{"formula": "Be₃Sb gate electrode on amorphous Al₂O₃, interfacial oxygen 2 nm⁻²", "xc": "ML-r²SCAN", "remark": "a learned potential made the glass; this method failed a lab check", "effective metal work function [eV]": 3.58}
{"formula": "Cl6 Lu1 Tm1", "sg": "R3̄, no. 148", "case": "(0001) surface", "xc": "ML-r²SCAN", "specific surface energy [J/m²]": 0.06}
{"formula": "N4 Ti3 V1", "sg": "Pm3̄m, no. 221", "case": "Ti–V exchange defect, charge: 0", "xc": "ML-r²SCAN", "defect formation energy E_form of a closely spaced antisite pair [eV]": 0.22}
{"formula": "K1 Lu1 Te2", "sg": "R3̄m, no. 166", "case": "potassium vacancy defect (Vac(K))", "xc": "ML-HSE06", "remark": "further charges may be stable", "E(0/-) - E_VBM [eV]": 0.02}
{"formula": "In₀.₃₁₂₅Al₀.₆₈₇₅N₀.₄₃₇₅P₀.₅₆₂₅/AlAs, coherently strained to (001)-oriented GaAs", "xc": "ML-HSE06 + SOC", "remark": "this method failed a lab check", "barrier height for electrons going from the first layer to the second layer [eV]": 0.08}
{"formula": "B1 Cu1 O1 Se1", "sg": "Cc, no. 9", "xc": "ML-r²SCAN", "direction-averaged phonon thermal conductivity of the isotopically pure crystal at room temperature from the Boltzmann transport equation with r2SCAN [W/m·K]": 4.5}
{"formula": "Ge/Zn₀.₂₅Cd₀.₆₂₅Mg₀.₁₂₅S, coherently strained to (001)-oriented InP", "xc": "ML-HSE06 + SOC", "remark": "this method failed a lab check", "barrier height for holes going from the first layer to the second layer [eV]": 2.01}
{"formula": "PtAl₂/4H-SiC (0001̄) interface", "xc": "ML-r²SCAN with HSE06 band edges", "remark": "this method failed a lab check", "electron barrier height [eV]": 1.42}
{"formula": "Au2 C3 W5", "sg": "R3̄m, no. 166", "xc": "ML-r²SCAN", "rigidity modulus [GPa]": 119}
{"formula": "1L-ZrSe₃ in contact with Pd (110)", "xc": "ML-r²SCAN+rVV10 with HSE06 band edges", "remark": "this method failed a lab check", "electron barrier height [eV]": 0.39}
{"formula": "Eu4 I6 O1", "sg": "P6₃mc, no. 186", "xc": "ML-r²SCAN", "static relative permittivity": 9.8}
{"formula": "ordered Cs₀.₂₅Rb₀.₇₅Ta₀.₂₅Nb₀.₇₅V₂O₈", "sg": "P2₁, no. 4", "case": "(121) surface", "xc": "ML-r²SCAN", "specific surface energy [J/m²]": 0.53}